Surrogate-model predictions

| Crystal | Case | Functional | Remark | E$_{CBM}$ - E(+1/0) [eV] |
|---|---|---|---|---|
| monoclinic hafnium(IV) oxide | Lu-K pair (Lu$_{Hf}$–K$_{i}$) | estimated HSE06 | shallow levels aren't counted | 5.38 |